an ML model of a dielectric-dependent hybrid with spin–orbit coupling predicts that the KxAg1−xNbO3 (x = 0.5)/Ba0.5Ca0.5Zr0.25Hf0.75O3 heterojunction on SrTiO3(001) (remark: this method failed a lab check) has a barrier height for electrons going from the first layer to the second layer of 2.50 eV.
an ML model of a dielectric-dependent hybrid with spin–orbit coupling gives La0.5Y0.5ScO3/Na0.5Ag0.5TaO3 on SrTiO3(001) (remark: this method failed a lab check) a barrier height for electrons going from the first layer to the second layer of -2.48 eV.
an ML model of a dielectric-dependent hybrid with spin–orbit coupling gives the β-AlxIn1−xGaO3 (x = 0.5)/β-AlxIn1−xGaO3 (x = 0.75) heterojunction on β-Ga2O3(−201) (remark: this method failed a lab check) a barrier height for electrons going from the first layer to the second layer of 0.42 eV.
an ML model of a dielectric-dependent hybrid with spin–orbit coupling predicts that Ba0.5Pb0.5Ti0.75Ge0.25O3/PbHf0.5Ti0.5O3 on SrTiO3(001) (remark: this method failed a lab check) has a barrier height for electrons going from the first layer to the second layer of 0.62 eV.
an ML model of a dielectric-dependent hybrid with spin–orbit coupling predicts that the β-(InxGa1−x)2O3 (x = 0.125)/β-(AlxGa1−x)2O3 (x = 0.75) heterojunction on β-Al0.75Ga1.25O3(001) (remark: this method failed a lab check) has a barrier height for electrons going from the first layer to the second layer of 1.56 eV.
an ML model of a dielectric-dependent hybrid with spin–orbit coupling predicts that the KTaO3/Ba0.5Pb0.5Sn0.25Ti0.75O3 heterojunction on KTaO3(001) (remark: this method failed a lab check) has a barrier height for electrons going from the first layer to the second layer of -0.22 eV.
an ML model of a dielectric-dependent hybrid with spin–orbit coupling gives the β-(InxGa1−x)2O3 (x = 0.125)/β-AlxIn1−xGaO3 (x = 0.5) heterojunction on β-In0.25Ga1.75O3(−201) (remark: this method failed a lab check) a barrier height for electrons going from the first layer to the second layer of 0.21 eV.
an ML model of a dielectric-dependent hybrid with spin–orbit coupling predicts that the KTaxSb1−xO3 (x = 0.5)/K0.5Na0.5Ta0.5Nb0.5O3 heterojunction on K0.5Na0.5TaO3(001) (remark: this method failed a lab check) has a barrier height for electrons going from the first layer to the second layer of -1.33 eV.
an ML model of a dielectric-dependent hybrid with spin–orbit coupling predicts that the SrTiO3/NaNbO3 heterojunction on CaZrO3(001) (remark: this method failed a lab check) has a barrier height for electrons going from the first layer to the second layer of -0.38 eV.
an ML model of a dielectric-dependent hybrid with spin–orbit coupling predicts that the LaAlxSc1−xO3 (x = 0.25)/BaxSr1−xHfO3 (x = 0.5) heterojunction on BiIn0.75Lu0.25O3(001) (remark: this method failed a lab check) has a barrier height for electrons going from the first layer to the second layer of -0.67 eV.
an ML model of a dielectric-dependent hybrid with spin–orbit coupling gives KNb0.5Sb0.5O3/La0.5Bi0.5InO3 on KNbO3(001) (remark: this method failed a lab check) a barrier height for electrons going from the first layer to the second layer of 0.67 eV.
an ML model of a dielectric-dependent hybrid with spin–orbit coupling gives the SrHfxTi1−xO3 (x = 0.5)/NaTaxSb1−xO3 (x = 0.5) heterojunction on GdScO3(001) (remark: this method failed a lab check) a barrier height for electrons going from the first layer to the second layer of -0.16 eV.